These calculated values have been blurred a little, so none is exact

| Crystal | Symmetry | Case | Method | Remark | Result |
|---|---|---|---|---|---|
| monoclinic HfO2 | P21/c | Ti on Hf's site next to interstitial O | approximate hybrid DFT (HSE06) | - | association energy ((Ti$_\text{Hf}$–O$_\text{i}$)$^{••}$ from Ti$_\text{Hf}^{×}$ + O$_\text{i}^{••}$, isolated defects minus complex) 0.31 eV |
| theta-alumina | C2/m | vacancy–Hf defect pair (V$_\text{Al}$–Hf$_\text{Al}$) | approximate hybrid DFT (HSE06) | v_Al(+2) can rearrange into a lower defect; the host may rearrange around v_Al(+2) | association energy (Fermi energy at the valence band edge, isolated defects minus complex) -0.41 eV |
| monoclinic HfZrO$_{4}$ (HZO) | Pc | Y–W defect pair (Y$_\text{Zr}$–W$_\text{Hf}$), atomically ordered alloy | approximate hybrid DFT (HSE06) | - | association energy (Fermi energy at mid-gap, isolated defects minus complex) 0.63 eV |
| 4H-silicon carbide | - | Sc–Sc defect pair (Sc$_\text{Si}$–Sc$_\text{Si}$) | approximate hybrid DFT (HSE06) | - | association energy ((Sc$_\text{Si}$–Sc$_\text{Si}$)$^{×}$ from Sc$_\text{Si}^{×}$ + Sc$_\text{Si}^{×}$, isolated defects minus complex) -0.23 eV |
| diamond cubic silicon | Fd-3m | H–Se defect pair (H$_\text{i}$–Se$_\text{Si}$) | approximate hybrid DFT (HSE06) | - | association energy ((Se$_\text{Si}$–H$_\text{i}$)$^{×}$ from Se$_\text{Si}^{•}$ + H$_\text{i}$′, isolated defects minus complex) 1.22 eV |